Surrogate-model predictions

surrogate r2SCAN+rVV10 gives indium(110) grown on rhodium monotelluride (10-10) an ideal work of separation (W<sub>sep</sub>) of 1.4 J/m2. surrogate r2SCAN+rVV10 predicts that Pm-3m LiTl(110) on P63mc MoN(10-11) has an ideal work of separation (W<sub>sep</sub>) of 2 J/m2. surrogate r2SCAN+rVV10 gives HfIr<sub>3</sub>(110) grown on magnesium fluoride (101) (remark: this method failed a lab check: work of separation) an ideal work of separation (W<sub>sep</sub>) of 1.1 J/m2. surrogate r2SCAN+rVV10 predicts that P42/mnm RuO2(101) on P63/mmc TiSe(10-10) has an ideal work of separation (W<sub>sep</sub>) of 2.2 J/m2. surrogate r2SCAN+rVV10 gives Mo<sub>3</sub>B<sub>2</sub>(100) grown on LiAlSi(110) (remark: this method failed a lab check: work of separation) an ideal work of separation (W<sub>sep</sub>) of 2.8 J/m2. surrogate r2SCAN+rVV10 gives tin(100) grown on indium tantalate (010) (remark: this method failed a lab check: work of separation) an ideal work of separation (W<sub>sep</sub>) of 0.7 J/m2. surrogate r2SCAN+rVV10 predicts that Tl(0001) on MgGa2O4(001) (spinel structure) (remark: this method failed a lab check: a work of adhesion's change between two substrates) has a separation work of 0.5 J/m2. surrogate r2SCAN+rVV10 gives palladium diarsenide (100) grown on TiPtSn(100) (remark: this method failed a lab check: work of separation) an ideal work of separation (W<sub>sep</sub>) of 2.4 J/m2. surrogate r2SCAN+rVV10 predicts that Pt(001) on LiYF4(112) (scheelite structure) (remark: this method failed a lab check: a work of adhesion's change between two substrates) has a separation work of 0.5 J/m2. surrogate r2SCAN+rVV10 gives PrHg(111) grown on ZrRh<sub>3</sub>(100) an ideal work of separation (W<sub>sep</sub>) of 3.6 J/m2. surrogate r2SCAN+rVV10 gives orthorhombic calcium stannate (001) grown on strontium titanate (110) an ideal work of separation (W<sub>sep</sub>) of 3 J/m2. surrogate r2SCAN+rVV10 predicts that P6/mmm NbAu2(11-20) on Fm-3m LaMg3(100) has an ideal work of separation (W<sub>sep</sub>) of 2.7 J/m2. surrogate r2SCAN+rVV10 predicts that Ni<sub>2</sub>In<sub>3</sub>(10-10) grown on Cu<sub>3</sub>Sn(021) has an ideal work of separation (W<sub>sep</sub>) of 2.6 J/m2. surrogate r2SCAN+rVV10 predicts that β-Co(110) grown on tetragonal molybdenum dioxide (100) has an ideal work of separation (W<sub>sep</sub>) of 1.9 J/m2. surrogate r2SCAN+rVV10 gives P63/mmc Re(10-11) on C2/m Ca3V2O8(201) (remark: this method failed a lab check: work of separation) an ideal work of separation (W<sub>sep</sub>) of 1.9 J/m2. surrogate r2SCAN+rVV10 predicts that tantalum dioxide (110) grown on Nb<sub>4</sub>N<sub>5</sub>(100) has an ideal work of separation (W<sub>sep</sub>) of 2.5 J/m2. surrogate r2SCAN+rVV10 gives Ag(001) on MoSi2(101) (molybdenum disilicide structure) (remark: this method has passed no lab check, and failed one on pairs that react) a separation work of 2.4 J/m2. surrogate r2SCAN+rVV10 gives pentatantalum trisilicide (101) grown on pentatungsten trisilicide (101) an ideal work of separation (W<sub>sep</sub>) of 5.4 J/m2. surrogate r2SCAN+rVV10 predicts that Ti<sub>2</sub>InN(0001) grown on hexagonal carbon(0001) has an ideal work of separation (W<sub>sep</sub>) of 1.9 J/m2. surrogate r2SCAN+rVV10 predicts that tantalum diantimonide (10-1) grown on beryllium selenide (100) (remark: this method failed a lab check: work of separation) has an ideal work of separation (W<sub>sep</sub>) of 0.4 J/m2. surrogate r2SCAN+rVV10 predicts that P63/m AcCl3(10-10) on I4/mmm Bi2O2Te(101) has an ideal work of separation (W<sub>sep</sub>) of 0.2 J/m2. surrogate r2SCAN+rVV10 gives holmium nitride (100) grown on DyNiSb(110) an ideal work of separation (W<sub>sep</sub>) of 1.2 J/m2. surrogate r2SCAN+rVV10 gives Fm-3m Ni(111) on I41md NbAs(001) an ideal work of separation (W<sub>sep</sub>) of 4.6 J/m2. surrogate r2SCAN+rVV10 gives Zr(0001) on Pd-ended PdCoO2(0001) (delafossite structure) (remark: this method has passed no lab check, and failed one on pairs that react) a separation work of 5.9 J/m2. surrogate r2SCAN+rVV10 gives YbIn(110) grown on Ta<sub>2</sub>AlC(0001) an ideal work of separation (W<sub>sep</sub>) of 3.3 J/m2. surrogate r2SCAN+rVV10 predicts that Pt<sub>3</sub>Si(10-1) grown on chrome carbide (001) has an ideal work of separation (W<sub>sep</sub>) of 4 J/m2. surrogate r2SCAN+rVV10 gives aluminum antimonide (100) grown on zinc gallate (100) an ideal work of separation (W<sub>sep</sub>) of 2.4 J/m2. surrogate r2SCAN+rVV10 predicts that I-42d ZnSiAs2(100) on P-3m1 Rb2PtC2(10-10) has an ideal work of separation (W<sub>sep</sub>) of 0.3 J/m2. surrogate r2SCAN+rVV10 predicts that vanadium(100) grown on LuRh<sub>2</sub>(111) has an ideal work of separation (W<sub>sep</sub>) of 5.1 J/m2. surrogate r2SCAN+rVV10 gives platinum(110) grown on sodium yttrium sulfide (10-14) (remark: this method failed a lab check: work of separation) an ideal work of separation (W<sub>sep</sub>) of 2.1 J/m2. surrogate r2SCAN+rVV10 predicts that La(111) on Mo-ended Mo3Si(110) (A15 structure) (remark: this method has passed no lab check, and failed one on pairs that react) has a separation work of 3.2 J/m2. surrogate r2SCAN+rVV10 predicts that TmMg(100) grown on dihafnium silicide (101) has an ideal work of separation (W<sub>sep</sub>) of 2.8 J/m2.